Surrogate-model predictions

ML-HSE06 run on wurtzite BeO (P63mc), Lu on Be's site next to Ti on Be's site finished: binding energy (positive if they attract) (Fermi level at the valence band's top) = -1.22 eV
estimated HSE06 run on monoclinic HfO2, nearest-neighbour pair of the Se_O substitutional defect and F at a site normally held by O finished: binding energy of the pair in charge state +1 = 0.3 eV
ML-predicted r2SCAN run on zinc-blende BAs, Lu on the B site paired with a B vacancy with charge -3 finished: migration energy = 3.84 eV
estimated r2SCAN run on SiC (F-43m), Fe interstitial, q = +1, 3C finished: migration barrier = 2.5 eV
surrogate r2SCAN run on ZnSe (F-43m), Mn migration by the interstitial mechanism, zinc-blende, charge +1 finished: rate-limiting migration barrier = 0.46 eV
estimated HSE06 run on zinc-blende GaSb (F-43m), Hf occupying one Ga site in the first coordination shell of the N_i defect finished: fixed-charge binding energy for Hf_Ga(+1) + N_i(-1) → Hf_Ga–N_i(0) = 0.71 eV
estimated HSE06 run on rutile TiO2, interstitial N next to interstitial Ni finished: binding energy (positive if they attract) (N_i(-1) + Ni_i(+1) → N_i–Ni_i(0)) = 0.4 eV
surrogate HSE06 run on α-SnO, F_O-P_O pair finished: binding energy (Fermi level at the valence band's top) = 0.36 eV
ML-HSE06 run on ZrO2 (P42/nmc), vacancy-mediated niobium diffusion, tetragonal, on Zr's site, paired with a vacancy of Zr, charge -3 finished: diffusion barrier = 3.31 eV
ML-predicted HSE06 run on zinc-blende GaAs (F-43m), Cu on the Ga site paired with Ge at a Ga site (remark: shallow levels aren't counted) finished: 0/-1 level, VBM-referenced = 0.26 eV
ML-predicted HSE06 run on alpha-quartz SiO2 (P3221), first-neighbour pair formed by a single C atom replacing Si and Te at a site normally held by O (remark: shallow levels aren't counted) finished: thermodynamic charge transition level (0/-2) from the valence band = 7.03 eV
estimated HSE06 run on wurtzite GaN (P63mc), F occupying one N site immediately neighbouring the Li interstitial finished: binding energy (positive if they attract) (F_N(+2) + Li_i(+1) → F_N–Li_i(+3)) = -1.01 eV
ML-HSE06 run on tungstenite (WS2) (P63/mmc), Mg substituting for W adjacent to an interstitial H atom finished: binding energy for E_F pinned at the conduction band's bottom = 1.27 eV
ML-predicted HSE06 run on Hf0.5Zr0.5O2 in hafnia's polar orthorhombic form, with Hf and Zr in alternate (001) planes, empty Hf lattice site with a single Al atom replacing Hf as its nearest neighbour finished: binding energy in the neutral charge state = 1.15 eV
surrogate HSE06 run on bixbyite In2O3, nearest-neighbour pair of an empty In lattice site and an empty In lattice site finished: complex binding energy, v_In(0) + v_In(+1) → v_In–v_In(+1) = 1.43 eV
ML-estimated HSE06 run on Al2O3, +1 state of O-site P with an adjacent O vacancy, corundum finished: migration enthalpy = 2.65 eV
ML-estimated HSE06 run on β-Si3N4, C on N's site next to Te on N's site (remark: shallow levels aren't counted) finished: thermodynamic 0/-2 level above the valence band = 5.12 eV
estimated HSE06 run on zircon, ZrSiO4, Y_Si-Fe_i pair finished: stabilization energy of the pair in Y_Si(0) + Fe_i(+3) → Y_Si–Fe_i(+3) = 0.93 eV
ML-HSE06 run on β-Ga2O3, first-neighbour pair formed by a vacant O site and Ca on the Ga sublattice finished: E_B (neutral) = 2.38 eV
ML-estimated HSE06 run on rutile SnO2, first-neighbour pair formed by the P-on-O substitution and Na substituting for Sn finished: equilibrium binding energy at the valence band's top = 5.3 eV
surrogate r2SCAN run on La2O3 (P-3m1), Sc migration by the interstitial mechanism, hexagonal, charge +1 finished: long-range migration barrier = 1.6 eV
estimated HSE06 run on Ge-I, one Si atom in place of a host Ge atom directly beside the Be-on-Ge substitution finished: binding energy (positive if they attract) (between neutral defects) = -0.11 eV
ML-predicted r2SCAN run on HfSiO4, interstitially diffusing W in the +1 charge state, zircon-type finished: migration enthalpy = 1.08 eV
ML-predicted HSE06 run on Si2N2O (Cmc21), S on O's site next to interstitial H (remark: shallow levels aren't counted) finished: location of ε(+1/-1) above the valence band edge = 3.79 eV